Machine-learning estimates, not calculations

Q: What does ML-r2SCAN+rVV10 give for tetragonal MoO<sub>2</sub>(100)/orthorhombic BaPdS<sub>2</sub>(110) (remark: this method failed a lab check: work of separation)?
A: The work of separation is 0.6 J/m².

Q: What does ML-r2SCAN+rVV10 give for tetragonal NbPd<sub>3</sub>(112)/cubic Laves phase YPt<sub>2</sub>(111)?
A: The work of separation is 3.8 J/m².

Task: estimate the ML-r2SCAN+rVV10 result for cubic NiMnSb(100)/orthorhombic Y<sub>3</sub>Ge<sub>4</sub>(001).
Answer: work of separation 2.6 J/m²

Task: estimate the ML-r2SCAN+rVV10 result for tetragonal Pd<sub>4</sub>S(100)/hexagonal PdTe(10-10).
Answer: work of separation 2.2 J/m²

Q: What does ML-r2SCAN+rVV10 give for monoclinic Ta<sub>2</sub>Se<sub>3</sub>(10-1)/hexagonal SrP(10-10) (remark: this method failed a lab check: work of separation)?
A: The work of separation is 0.9 J/m².

Task: estimate the ML-r2SCAN+rVV10 result for I41/amd YSi2(001) on P63/mmc TaS2(0001).
Answer: work of separation 0.7 J/m²

Task: estimate the ML-r2SCAN+rVV10 result for P63/mmc Ho(0001) on C2/m CoGe(001).
Answer: work of separation 4.1 J/m²

Q: What does ML-r2SCAN+rVV10 give for Fm-3m ZrN(100) on Fd-3m LaNi2(100)?
A: The work of separation is 2.1 J/m².

Q: What does ML-r2SCAN+rVV10 give for cubic Sc<sub>3</sub>InN(100)/hexagonal LaGa<sub>2</sub>(0001)?
A: The work of separation is 2.4 J/m².

Q: What does ML-r2SCAN+rVV10 give for the Al(111)–N-terminated ε-Fe2N-structured Ta<sub>2</sub>N(0001) interface (remark: this method has passed no lab check, and failed one on pairs that react)?
A: The work of separation is 2.1 J/m².

Task: estimate the ML-r2SCAN+rVV10 result for half-Heusler DyNiSb(110)/monoclinic HfS<sub>3</sub>(001).
Answer: work of separation 1.3 J/m²

Task: estimate the ML-r2SCAN+rVV10 result for rhombohedral Ga<sub>2</sub>O<sub>3</sub>(0001)/hexagonal AgCoO<sub>2</sub>(0001).
Answer: work of separation 1.4 J/m²

Q: What does ML-r2SCAN+rVV10 give for fcc Au(111)/orthorhombic MoO<sub>3</sub>(100) (remark: this method failed a lab check: work of separation)?
A: The work of separation is 0.4 J/m².

Q: What does ML-r2SCAN+rVV10 give for cubic LaPb<sub>3</sub>(100)/orthorhombic NiSi(001)?
A: The work of separation is 2.1 J/m².

Q: What does ML-r2SCAN+rVV10 give for tetragonal CuGaS<sub>2</sub>(101)/half-Heusler LiZnP(110)?
A: The work of separation is 1 J/m².

Task: estimate the ML-r2SCAN+rVV10 result for orthorhombic CuTe(001)/cubic GaSb(100) (remark: this method failed a lab check: work of separation).
Answer: work of separation 0.3 J/m²

Q: What does ML-r2SCAN+rVV10 give for cubic Laves phase ZrW<sub>2</sub>(110)/rhombohedral Y<sub>6</sub>WO<sub>12</sub>(10-11) (remark: this method failed a lab check: work of separation)?
A: The work of separation is 2.2 J/m².

Task: estimate the ML-r2SCAN+rVV10 result for fluorite-type NiSi<sub>2</sub>(111)/hexagonal K<sub>3</sub>Sb(0001) (remark: this method failed a lab check: work of separation).
Answer: work of separation 0.8 J/m²

Task: estimate the ML-r2SCAN+rVV10 result for tetragonal Hf<sub>2</sub>Si(101)/cubic TiN(100).
Answer: work of separation 2 J/m²

Q: What does ML-r2SCAN+rVV10 give for Na(110) on Al2SiO5(101) (andalusite structure) (remark: this method failed a lab check: a work of adhesion's change between two substrates)?
A: The work of separation is 0.9 J/m².

Task: estimate the ML-r2SCAN+rVV10 result for monoclinic CoGe(001)/chalcopyrite CaGeN<sub>2</sub>(001) (remark: this method failed a lab check: work of separation).
Answer: work of separation 2.4 J/m²

Q: What does ML-r2SCAN+rVV10 give for cubic TiCoSb(110)/tetragonal CdGeAs<sub>2</sub>(101)?
A: The work of separation is 1.6 J/m².

Task: estimate the ML-r2SCAN+rVV10 result for δ-Ni<sub>2</sub>Si(100)/triclinic Ca<sub>2</sub>V<sub>2</sub>O<sub>7</sub>(101) (remark: this method failed a lab check: work of separation).
Answer: work of separation 1.3 J/m²

Q: What does ML-r2SCAN+rVV10 give for P42/mnm Ti2N(210) on P4/mmm MnIr(101)?
A: The work of separation is 3.8 J/m².

Q: What does ML-r2SCAN+rVV10 give for HfO<sub>2</sub>(010) (Pbca)/monoclinic HfS<sub>3</sub>(001)?
A: The work of separation is 0.3 J/m².

Task: estimate the ML-r2SCAN+rVV10 result for oP<sub>10</sub>-CrB<sub>4</sub>(001)/kagome CoSn(20-21).
Answer: work of separation 3.2 J/m²

Q: What does ML-r2SCAN+rVV10 give for tetragonal FeNi(001)/cubic NaCl(100) (remark: this method failed a lab check: work of separation)?
A: The work of separation is 0.5 J/m².

Q: What does ML-r2SCAN+rVV10 give for hexagonal Mg(10-10)/monoclinic InTaO<sub>4</sub>(110) (remark: this method failed a lab check: work of separation)?
A: The work of separation is 2.1 J/m².

Task: estimate the ML-r2SCAN+rVV10 result for the Zr(0001)–Y-terminated aluminium diboride-structured YB<sub>2</sub>(11−21) interface (remark: this method has passed no lab check, and failed one on pairs that react).
Answer: work of separation 2.5 J/m²

Q: What does ML-r2SCAN+rVV10 give for orthorhombic LaOS(110)/tetragonal KN<sub>3</sub>(100)?
A: The work of separation is 0.7 J/m².

Q: What does ML-r2SCAN+rVV10 give for Pnma SrCaSi(100) on Pnnm RuP2(001)?
A: The work of separation is 2 J/m².

Q: What does ML-r2SCAN+rVV10 give for trigonal Zr<sub>5</sub>Te<sub>6</sub>(11-20)/monoclinic HfS<sub>3</sub>(001) (remark: this method failed a lab check: work of separation)?
A: The work of separation is 1.1 J/m².